Estimated by a model fitted to DFT

When NdHg(111)/platinum ditelluride (0001) is calculated with ML-predicted r2SCAN+rVV10, the work of separation is 1.63 J/m².
When Ti3InN(111)/hafnium diselenide (0001) is calculated with ML-predicted r2SCAN+rVV10 (remark: this method failed a lab check: work of separation), the work of separation is 1.25 J/m².
We ran ML-predicted r2SCAN+rVV10 on SrPd2(111)/ditantalum nitride (10-10) and found that its work of separation is 2.58 J/m².
We ran ML-predicted r2SCAN+rVV10 on F-43m ZnS(110) on Pmc21 AlGaN2(100) [wurtzite (11-20)] and found that its work of separation is 0.94 J/m².
When YAg(100)/silver aluminum selenide (101) is calculated with ML-predicted r2SCAN+rVV10 (remark: this method failed a lab check: work of separation), the work of separation is 2.35 J/m².
When Sc5Ge3(10-11)/titanium ditelluride (0001) is calculated with ML-predicted r2SCAN+rVV10, the work of separation is 1.29 J/m².
We ran ML-predicted r2SCAN+rVV10 on tantalum nitride (10-10) (P-62m)/Zr3AlN(001) and found that its work of separation is 3.99 J/m².
When sodium(110)/titanium dioxide (110) (P42/mnm) is calculated with ML-predicted r2SCAN+rVV10 (remark: this method failed a lab check: work of separation), the work of separation is 1.47 J/m².